# Predictions of a model fitted to DFT for possibly hypothetical materials (not first-principles results)

1. TaV3O10 (P4/n), neutral oxygen vacancy, oxygen chemical potential at its upper limit: ML-r2SCAN+rVV10 E_form 2.2 eV
2. Li2PtSi3 (P4_2nm), (1 0 0) facet: ML-r2SCAN meta-GGA work function Φ 3.9 eV
3. Y2RhSe (R-3m): ML-r2SCAN meta-GGA intrinsic resistivity at 300 K 37 μΩ-cm
4. In(101)–single-layer MoSe2 interface: ML-r2SCAN+rVV10 ideal work of separation (unrelaxed) 0.4 J/m^2
5. Ti3Sb on an InAlAs2(110) substrate: ML-r2SCAN meta-GGA energy per unit interface area 0.1 J/m^2
6. ZrNi4Al2 (P2_1/m), (1 0 -1) facet: ML-r2SCAN meta-GGA work function Φ 4.2 eV
7. MgIn2Al4 (P2_1/m): ML-GGA-PBEsol modulus of elasticity in shear 16 GPa
8. NaTlSnCl3F3 (I4mm): ML-r2SCAN0 static dielectric constant κ 9
9. Eu3MnO6 (R-3), neutral manganese vacancy, manganese chemical potential at its upper limit: ML-r2SCAN+U E_form 5.9 eV
10. LaAlxY1−xO3 (x = 0.75)/BaTiO3 heterojunction grown on SrTiO3(001): an ML model of a dielectric-dependent hybrid + spin-orbit coupling (remark: this method failed a lab check) valence-band offset (first layer minus the second layer) -0.3 eV
11. K2Ge4Sb2Te4O3 (R-3), fluorine-for-oxygen substitution, in the growth environment that most promotes this defect: ML-r2SCAN with HSE06 band edges (remark: further charges may be stable) formation energy ΔEf with the Fermi level at the center of the bandgap 1.1 eV
12. InxGa1−xAs (x = 0.4375)/AlAs1−xSbx (x = 0.6875) heterojunction grown on In0.82Al0.18As(001): ML-HSE06 + spin-orbit coupling (remark: this method failed a lab check) conduction-band offset (second layer minus the first layer) 1.1 eV